According to ML-r2SCAN+rVV10, amorphous Si–Sn–Ga–In–O (14.4 at.% Si, 10.5 at.% Sn, 5.6 at.% Ga, 4.6 at.% In and 65 at.% O) (remark: a learned potential made the glass) has a Young's modulus of 88 GPa. According to ML-r2SCAN+rVV10, amorphous GaAgSbTe (atomic ratio Ga:Ag:Sb:Te = 44:15:28:13) (remark: a learned potential made the glass) has a Young's modulus of 50 GPa. At the ML-r2SCAN+rVV10 level, amorphous Ta–Zr–La–O (13.9 at.% Ta, 13.6 at.% Zr, 4.1 at.% La and 68.3 at.% O) (remark: a learned potential made the glass) shows a Young's modulus of 109 GPa. At the ML-r2SCAN+rVV10 level, amorphous Mg–Ca–O (36 at.% Mg, 14 at.% Ca and 50 at.% O) (remark: a learned potential made the glass) shows a Young's modulus of 102 GPa.